| Crystal | Symmetry | Case | Functional | Remark | Result |
|---|---|---|---|---|---|
| Ca$_{20}$Ag$_4$PdAu$_7$ | I4/mcm | - | ML-r²SCAN | - | bulk modulus B 36 GPa |
| Mn3Ni4Zn | C2/m | (100) surface | ML-r²SCAN | - | work function 4.2 eV |
| Cs$_4$NaPa$_3$Se$_{11}$S | Pm-3m | - | ML-r²SCAN | - | mean linear CTE at 300 K 17 ppm/°C |
| (010)-oriented RbI surface | Cmcm | - | ML-r2SCAN+rVV10 | - | surface energy σ 0.2 J m⁻² |
| glassy Fe$_{52}$Nb$_{21}$Ni$_{17}$Co$_{10}$ (at.%) | - | - | ML-r²SCAN | a learned potential made the glass | ΔE$_f$ 0.1 eV atom⁻¹ |
| C$_{13}$H$_9$BrN$_2$ | P-1 | - | ML-r2SCAN+rVV10 | - | effective hole mass 6 mₑ |
| Cu$_{59}$Nb$_{18}$N$_{23}$ glass (at.%) | - | - | ML-r²SCAN | a learned potential made the glass | ΔE$_f$ -0.1 eV atom⁻¹ |
| K$_2$TeO$_3$ | P-3 | fluorine-on-oxygen substitution | ML-HSE | further charges may be stable | (-/0) acceptor level above the valence band 3.4 eV |